Estimates, from a fitted model

Each compound, then its ML-estimated atomic volume Ω [Å³/atom]
Ca13P6CuSb2O8 is 19.4
K(CuS)2 is 19.4
HgBi2O4 is 17.1
KIn6As3Se5 is 29
Ti2Zr4Si5 is 17.0
PrV2NO9 is 13.9
Cs2Pt3O4 is 20
Ti3Fe2P6O24 is 12.5
monoclinic Ag2Cd7P8I6 (C2/m) is 27
CeTlCl5 is 29
Na2NiSb is 23
Sr4Mn3Ge3S15 is 24
Rb2NaGaAs2 is 29
Pr3SnC is 26
Mg3Ta6O11 is 11.8
CsAlP3HO10 is 13.8
TbTi12 is 18.5
HoP0.8Sb0.2 is 24
Bi4La5 is 33
LaSn2 is 29
CoC5N2H5O2 is 10.7
CdPd2 is 15.9
Rb2HfCl6 is 29
orthorhombic Eu3OsS7 (Pna2_1) is 21
RbSi3As3 is 26
orthorhombic K7VAs4 (Pmn2_1) is 33
Gd4S3O4 (Amm2) is 17.6
K0.05Tl0.95H4N2O2 is 11.5
tetragonal ScMn4Pt8 (I4/mmm) is 15.1
SmBi2Te4Cl is 32
TaRhB3 is 9.6
Li2GePd (F-43m) is 13.6